| Compound | Space group | Theory | Shear sound velocity [km s⁻¹] |
|---|---|---|---|
| Ca2SRhN2 | Pmmm | ML-r2SCAN meta-GGA | 3.34 |